Estimates, from a fitted model

For each compound: ML-estimated energy gap [electronvolts]; ML-estimated volume per atom [Å^3]; ML-estimated modulus of compression [GPa]; ML-estimated highest Γ-point phonon frequency [cm⁻¹]; ML-estimated melting point [kelvins]
Sr<sub>2</sub>CaMo<sub>0.95</sub>Te<sub>0.05</sub>O<sub>6</sub>: 2.69 13.76 122 800 2262
PbS<sub>2</sub>: 1.08 23.6 56 470 1021
RbHoTi<sub>2</sub>O<sub>6</sub>: 3.33 12.40 143 820 1844
GdHSe<sub>1.92</sub>S<sub>0.08</sub>O<sub>8</sub>: 5.12 12.83 63 1500 899
C<sub>12</sub>H<sub>14</sub>N<sub>3.8</sub>P<sub>0.2</sub>O<sub>6</sub>Zn: 3.25 10.00 13.7 3400 510
K0.92Rb0.08AlH4: 5.93 15.75 12.2 1800 551
In<sub>2</sub>Bi<sub>4</sub>Te<sub>9</sub>Cl<sub>6</sub>: 0.97 32.3 26.3 230 728
AlTl2InSe4: 1.59 27.2 26.9 370 1083